Properties predicted by machine learning for known or invented materials

Q: What does ML-r²SCAN shifted to the HSE06 gap give for Ca2ThZrN4 in Pbam?
A: The direct-transition absorption onset at α = 1 × 10⁴ cm⁻¹ is 1.97 eV.

Q: What does ML-r²SCAN+rVV10 shifted to the HSE06 gap give for C22H18Ag4N4O8 in P-1?
A: The direct-transition absorption onset at α = 1 × 10⁴ cm⁻¹ is 3.56 eV.

Q: What does ML-r²SCAN shifted to the HSE06 gap give for CaPd3O6 in Cmmm?
A: The direct-transition absorption onset at α = 1 × 10⁴ cm⁻¹ is 1.18 eV.

Task: estimate the ML-r²SCAN+rVV10 shifted to the HSE06 gap result for Rb16Li8Tl7FeCl48 in Cm.
Answer: direct-transition absorption onset at α = 1 × 10⁴ cm⁻¹ 2.56 eV

Q: What does ML-r²SCAN+U shifted to the HSE06 gap give for Mn2SiF8 in C2/m?
A: The direct-transition absorption onset at α = 1 × 10⁴ cm⁻¹ is 7.06 eV.

Q: What does ML-r²SCAN shifted to the HSE06 gap give for SrIrF6 in R-3?
A: The direct-transition absorption onset at α = 1 × 10⁴ cm⁻¹ is 2.33 eV.

Q: What does ML-r²SCAN+U shifted to the HSE06 gap give for LaCo2AlO5 in P1?
A: The direct-transition absorption onset at α = 1 × 10⁴ cm⁻¹ is 3.55 eV.

Q: What does ML-r²SCAN+rVV10 shifted to the HSE06 gap give for C4H15N5O5S in P-1?
A: The direct-transition absorption onset at α = 1 × 10⁴ cm⁻¹ is 5.76 eV.

Task: estimate the ML-r²SCAN shifted to the HSE06 gap result for BaSbF7 in P-1.
Answer: direct-transition absorption onset at α = 1 × 10⁴ cm⁻¹ 6.47 eV

Q: What does ML-r²SCAN shifted to the HSE06 gap give for ScSeO4 in Pc?
A: The direct-transition absorption onset at α = 1 × 10⁴ cm⁻¹ is 5.15 eV.

Task: estimate the ML-r²SCAN shifted to the HSE06 gap result for NaSr2(ClO4)2F3 in C2/c.
Answer: direct-transition absorption onset at α = 1 × 10⁴ cm⁻¹ 8.23 eV

Q: What does ML-r²SCAN shifted to the HSE06 gap give for Mg2NbN3 in Ccc2?
A: The direct-transition absorption onset at α = 1 × 10⁴ cm⁻¹ is 4.07 eV.

Q: What does ML-r²SCAN+rVV10 shifted to the HSE06 gap give for Bi(NH3)4(NO)Cl3 in I4mm?
A: The direct-transition absorption onset at α = 1 × 10⁴ cm⁻¹ is 4.19 eV.

Task: estimate the ML-r²SCAN+rVV10 shifted to the HSE06 gap result for Rb2SeS4 in Ama2.
Answer: direct-transition absorption onset at α = 1 × 10⁴ cm⁻¹ 3.01 eV

Q: What does ML-r²SCAN shifted to the HSE06 gap with spin–orbit coupling give for SrHI2 in C2/m?
A: The direct-transition absorption onset at α = 1 × 10⁴ cm⁻¹ is 4.99 eV.

Task: estimate the ML-r²SCAN+rVV10 shifted to the HSE06 gap result for dicesium sulfide (Cs2S) in P63/mmc.
Answer: direct-transition absorption onset at α = 1 × 10⁴ cm⁻¹ 3.37 eV

Task: estimate the ML-r²SCAN shifted to the HSE06 gap result for SrCd(SO4)2 in P-3.
Answer: direct-transition absorption onset at α = 1 × 10⁴ cm⁻¹ 7.20 eV

Q: What does ML-r²SCAN+U+rVV10 shifted to the HSE06 gap give for C12H16Cl3CsMnO15 in P1?
A: The direct-transition absorption onset at α = 1 × 10⁴ cm⁻¹ is 4.10 eV.

Task: estimate the ML-r²SCAN shifted to the HSE06 gap result for Sr4HfMn3O12 in P-1.
Answer: direct-transition absorption onset at α = 1 × 10⁴ cm⁻¹ 2.78 eV

Q: What does ML-r²SCAN+rVV10 shifted to the HSE06 gap give for Cs2GeP2Se6 in P21/c?
A: The direct-transition absorption onset at α = 1 × 10⁴ cm⁻¹ is 2.82 eV.

Q: What does ML-r²SCAN+rVV10 shifted to the HSE06 gap give for MgCdTe4 in P4/nbm?
A: The direct-transition absorption onset at α = 1 × 10⁴ cm⁻¹ is 1.78 eV.

Q: What does ML-r²SCAN shifted to the HSE06 gap give for La3AsS3 in P321?
A: The direct-transition absorption onset at α = 1 × 10⁴ cm⁻¹ is 1.48 eV.

Q: What does ML-r²SCAN+rVV10 shifted to the HSE06 gap give for C12H25NO13 in P1?
A: The direct-transition absorption onset at α = 1 × 10⁴ cm⁻¹ is 6.66 eV.

Task: estimate the ML-r²SCAN+rVV10 shifted to the HSE06 gap result for stannic fluoride (SnF4) in I41/amd.
Answer: direct-transition absorption onset at α = 1 × 10⁴ cm⁻¹ 6.00 eV